Note: every value here is a machine-learned estimate of the named method's result; none was calculated or measured. Some random noise has been added.

The predicted pair binding energy for neutral defects (positive = bound) for the Zn_{i}–Sn_{Ge} center in Ge, using ML-estimated HSE06 hybrid DFT, is about 0.4 eV.
The ML-estimated HSE06 hybrid DFT data give the complex binding energy (neutral defects, > 0 is attractive) for the complex formed by substitutional tellurium and an oxygen interstitial defect in diamond-cubic Ge as 0.9 eV.
This section concerns Cu at the Ge position paired with Nb in an interstitial position (Cu_Ge–Nbᵢ) in zinc-blende Si₀.₅Ge₀.₅ (F4̄3m, atomically ordered alloy), whose binding energy (positive if they attract) (between neutral defects) in ML-estimated HSE06 hybrid DFT is 2.3 eV.
Note that the ML-estimated HSE06 hybrid DFT stepwise interstitial binding energy for the complex formed when interstitial cobalt joins a cluster of three Zn substituted next to a vacancy in α-Ge (remark: all defects neutral) is 1.9 eV.
Note that the ML-estimated HSE06 hybrid DFT E_bind (positive = bound) for neutral defects for C on Ge's site next to Zn on Ge's site in diamond-cubic Ge (Fd-3m) is 0.5 eV.
Using ML-estimated HSE06 hybrid DFT, we find that the total binding energy (neutral cluster relative to all its separate neutral parts, positive if bound) for a vacancy whose nearest neighbours include two Bi and two B in diamond cubic Si (Fd-3m) is about 5.1 eV.
The ML-estimated HSE06 hybrid DFT number for the cumulative binding energy of a vacancy with two Ga and one As on neighbouring lattice sites in Si (remark: all defects neutral) is 4.4 eV.
We report the ML-estimated HSE06 hybrid DFT interstitial binding energy (relative to the existing neutral cluster and a distant neutral interstitial, positive if bound) for interstitial niobium added to the B3V cluster in Ge as 4.4 eV.
Here the total neutral-cluster binding energy for a vacancy decorated with one Al and one Ge on adjacent substitutional sites in diamond cubic Si (Fd-3m) is given by ML-estimated HSE06 hybrid DFT as 2.0 eV.
For the tantalum-tantalum pair (TaSi–TaSi) in diamond cubic Si (No. 227), the Eb for neutral defects (energy released on pairing) expected from ML-estimated HSE06 hybrid DFT is 2.48 eV.
Result for interstitial hydrogen added to a complex of one vacancy and three In on adjoining lattice sites in Ge, ML-estimated HSE06 hybrid DFT level, trapping energy (energy released when the neutral cluster binds one more neutral interstitial): about 1.67 eV.
Here the binding energy (positive if they attract) (between neutral defects) for As on Si's site next to Li on Si's site in zinc-blende SiGe (F-43m, an ordered alloy) is given by ML-estimated HSE06 hybrid DFT as 1.6 eV.
